Surrogate-model predictions

With surrogate HSE06, we obtain for Zn on B's site next to interstitial N in cubic BAs [F-43m] (remark: shallow levels aren't counted) a transition level above valence band (0/-1) of 0.9 eV.